Values estimated by a neural network for possibly hypothetical materials:

tetragonal FePd(001)/cubic InP(111)B was studied in ML-r2SCAN+rVV10 (remark: this method failed a lab check), where its work of separation (WoS) equals 3.1 J m⁻².
Within ML-r2SCAN meta-GGA, La3Ti on amorphous SiO2 (remark: a learned potential made the glass; this method failed a lab check) is found to have a gate electrode EWF of 3.1 eV.
A (0 1 4)-oriented surface of Ti$_{6}$AlSnTe in Pmn2$_{1}$ was studied in ML-r2SCAN meta-GGA, where its E$_{surf}$ equals 1.6 J m⁻².
Within ML-r2SCAN+rVV10, TlNbSe3 in P212121 is found to have a hole mass of 0.8 m₀.